Machine-learning estimates, not calculations

We ran ML-HSE06 on a Fe–C defect pair (Feᵢ–Cᵢ) in Si-I and found that its binding energy (positive if they attract) (C_i(0) + Fe_i(0) → C_i–Fe_i(0)) is 1.5 eV.